Properties predicted by machine learning for real and hypothetical materials (not simulated directly):

orthorhombic SrLaNi10 intermetallic in #47, single Sr ↔ Ni site swap, charge: 0
functional: ML-r²SCAN
defect formation energy E_form of a closely spaced antisite pair: 3.4 eV

cubic LaN(100) deposited on tetragonal AgIn5Se8(001)
functional: ML-r2SCAN+rVV10 with HSE06 band edges
Ev(LaN) - Ev(AgIn5Se8): 1.1 eV

trigonal SnZn2As2Te in #156
functional: ML-r2SCAN+rVV10
bulk modulus B: 59 GPa

tetragonal YTaGa intermetallic in #129
functional: ML-r²SCAN
formation energy from the elements: -0.4 eV/atom